Surrogate-model predictions

Crystal & Method & Remark & Work of separation [J/m²] \\
\hline
Ibam Ti6Ge5(010) grown on Fm-3m Ag(100) & ML-estimated r²SCAN+rVV10 & - & 2.03 \\
Fd-3m MgCu2(100) on I4/mmm In(110) & ML-estimated r²SCAN+rVV10 & - & 2.12 \\
Cmcm NbB(010) grown on P42/mnm MgF2(101) & ML-estimated r²SCAN+rVV10 & this method failed a lab check: work of separation & 0.92 \\
Pnma PdGe(111) grown on R-3m LiPb(11-20) & ML-estimated r²SCAN+rVV10 & - & 1.61 \\
Pa-3 RuTe2(110) grown on Fd-3m Si(110) & ML-estimated r²SCAN+rVV10 & - & 1.98 \\
P6/mmm ThIr5(0001) grown on P63/mmc Zn(10-10) & ML-estimated r²SCAN+rVV10 & - & 4.27 \\
P63/mmc Pt2B(10-10) grown on Fm-3m TiN(100) & ML-estimated r²SCAN+rVV10 & - & 2.13 \\
I4mm BaSrTi2O6(100) [perovskite (110)] on F-43m GaN(110) & ML-estimated r²SCAN+rVV10 & - & 1.98 \\